Estimates for ideal, clean interfaces

surrogate r²SCAN+rVV10 gives I4/mcm Nb5Ge3(110) on Pnma Ca2Ge(001) (remark: this method failed a lab check: work of separation) a separation work of 1.8 J m-2. surrogate r²SCAN+rVV10 predicts that a ZrB2(10-11)/ErMg(111) junction has a separation work of 3 J m-2. surrogate r²SCAN+rVV10 gives a Sr(0001)/CuAl(001) junction a separation work of 2.2 J m-2. surrogate r²SCAN+rVV10 predicts that a SrRuO3(100)/ZnSe(110) junction (remark: this method failed a lab check: work of separation) has a separation work of 1.2 J m-2. surrogate r²SCAN+rVV10 predicts that an YH2(111)/Al(100) junction has a separation work of 1.5 J m-2. surrogate r²SCAN+rVV10 gives P63/mcm Ti5Si3(10-11) on P4/mmm FePt(100) a separation work of 4.7 J m-2. surrogate r²SCAN+rVV10 predicts that Cmcm TiSi2(010) on P-3m1 HfTe2(0001) has a separation work of 1.3 J m-2. surrogate r²SCAN+rVV10 predicts that CoAl(110) in contact with WO3(001) (remark: this method failed a lab check: a work of adhesion's change between two substrates) has an ideal work of separation (W_sep) of 1.3 J m-2. surrogate r²SCAN+rVV10 gives a Fe3Al(111)/CaSO4(100) junction (remark: this method failed a lab check: work of separation) a separation work of 0.7 J m-2. surrogate r²SCAN+rVV10 gives a Ti3AlN(110)/CaCl2(110) junction (remark: this method failed a lab check: work of separation) a separation work of 0.8 J m-2. surrogate r²SCAN+rVV10 predicts that a K2Te(110)/AlP(110) junction has a separation work of 0.6 J m-2. surrogate r²SCAN+rVV10 predicts that P-3m1 Ge2As2Te5(0001) on Fm-3m KI(100) has a separation work of 0.2 J m-2. surrogate r²SCAN+rVV10 gives P4/mmm CuAu(101) on Pm-3m SrHg(110) a separation work of 2.1 J m-2. surrogate r²SCAN+rVV10 gives a ScCl3(0001)/LiO(0001) junction a separation work of 0.3 J m-2. surrogate r²SCAN+rVV10 predicts that an YNi2(111)/Sc2C(0001) junction has a separation work of 2.4 J m-2. surrogate r²SCAN+rVV10 predicts that an YbSi2(10-11)/CsPbCl3(110) junction (remark: this method failed a lab check: work of separation) has a separation work of 0.5 J m-2. surrogate r²SCAN+rVV10 predicts that RuAl(110) in contact with rutile-structured SiO2(110) (remark: this method failed a lab check: a work of adhesion's change between two substrates) has an ideal work of separation (W_sep) of 1 J m-2. surrogate r²SCAN+rVV10 gives a Th2N2Te(103)/SnF3(110) junction a separation work of 1.2 J m-2. surrogate r²SCAN+rVV10 predicts that a V3S(101)/Y2Si2O7(010) junction (remark: this method failed a lab check: work of separation) has a separation work of 1.9 J m-2. surrogate r²SCAN+rVV10 predicts that a RuAl(110)/SrSn2As2(0001) junction has a separation work of 1.7 J m-2. surrogate r²SCAN+rVV10 gives a Sr2GeSe4(100)/Y2Ti2O7(110) junction a separation work of 0.8 J m-2. surrogate r²SCAN+rVV10 predicts that Rh(001) on Zr-ended CaZrO3(010) (orthorhombic perovskite structure) (remark: this method failed a lab check: a work of adhesion's change between two substrates) has an ideal work of separation (W_sep) of 1.8 J m-2. surrogate r²SCAN+rVV10 gives an InBi(001)/Nb3Al2C(100) junction a separation work of 2 J m-2. surrogate r²SCAN+rVV10 gives a NbAu2(11-20)/GeS(100) junction (remark: this method failed a lab check: work of separation) a separation work of 1.4 J m-2.